Machine-learning estimates, not calculations

| Formula | Method | Remark | Ideal work of separation [J m⁻²] |
|---|---|---|---|
| cubic La(111) on rhombohedral Zr₃O(0001) | ML-estimated r2SCAN+rVV10 | - | 2.56 |
| tetragonal NbAs(001) on hexagonal Sr(10-10) | ML-estimated r2SCAN+rVV10 | - | 2.07 |
| hexagonal Pm(0001) on hexagonal ScB₂(10-11) | ML-estimated r2SCAN+rVV10 | - | 2.6 |
| I4/mmm MoSi2(001) on Fm-3m Co2FeAl(110) | ML-estimated r2SCAN+rVV10 | - | 3.89 |
| Pd(001)/YSi(111) | ML-estimated r2SCAN+rVV10 | this method has passed no lab check, and failed one on pairs that react | 3.93 |
| R-3m PtCoO2(0001) on Pnnm Bi2O2S(110) | ML-estimated r2SCAN+rVV10 | this method failed a lab check: work of separation | 2.4 |
| β-Mo₂N(101) on cubic KBr(110) | ML-estimated r2SCAN+rVV10 | this method failed a lab check: work of separation | 0.7 |
| orthorhombic Rh₂O₃(010) on γ-Sr₂GeSe₄(010) | ML-estimated r2SCAN+rVV10 | - | 1.12 |
| bcc Ta(100) on orthorhombic ScGe₂(010) | ML-estimated r2SCAN+rVV10 | - | 4.11 |
| cubic Mo₃Ga(100) on cubic NbC(100) | ML-estimated r2SCAN+rVV10 | - | 3.03 |
| cubic ZrRh₃(100) on β′-NbRu(111) | ML-estimated r2SCAN+rVV10 | - | 4.98 |
| Pnnm FeAs2(010) on I-42d CuInTe2(110) | ML-estimated r2SCAN+rVV10 | - | 0.61 |
| Im-3m Cr(111) on Fd-3m LaMg2(111) | ML-estimated r2SCAN+rVV10 | - | 2.4 |
| tetragonal Sr₄As₂O(001) on orthorhombic Ca₂Si(001) | ML-estimated r2SCAN+rVV10 | - | 0.86 |
| P-3m1 TiSe2(0001) on Pnma NiSi(111) | ML-estimated r2SCAN+rVV10 | - | 1.28 |
| hexagonal Co(10-11) on pyrite-type RuTe₂(100) | ML-estimated r2SCAN+rVV10 | this method failed a lab check: work of separation | 1.92 |